Pnma TiSi(110) on Pnma Ca3AsN(110) / ML-r2SCAN+rVV10 with HSE06 band edges (remark: this method failed a lab check) / barrier height ΦBn: 1.0 eV
TlKPaCl6 (space group P-31c) / ML-r2SCAN+U / estimated band-gap energy: 1.8 eV
Nb0.78Y0.22O1.833N0.298 glass / ML-r2SCAN+rVV10 (remark: a learned potential made the glass) / Young's modulus: 98 GPa
AuIr deposited on a-ZrO2, interfacial oxygen 7 nm⁻² / ML-r²SCAN (remark: a learned potential made the glass) / unrelaxed work of adhesion: 2.3 J/m2